KMgInF$_{6}$ (space group P$\bar{3}$1c) | ML-r2SCAN shifted to the HSE06 gap | energy at which direct absorption first reaches 10 per micrometre 8.4 eV
NaCaScI$_{6}$ (space group P$\bar{3}$1c) | ML-r2SCAN+rVV10 shifted to the HSE06 gap | energy at which direct absorption first reaches 10 per micrometre 3.6 eV
Au(SeO3)F (space group P-1) | ML-r2SCAN+rVV10 shifted to the HSE06 gap | energy at which direct absorption first reaches 10 per micrometre 3.6 eV
K$_{2}$NpO$_{2}$Cl$_{4}$ (space group P3m1) | ML-r2SCAN+rVV10 shifted to the HSE06 gap | energy at which direct absorption first reaches 10 per micrometre 4.7 eV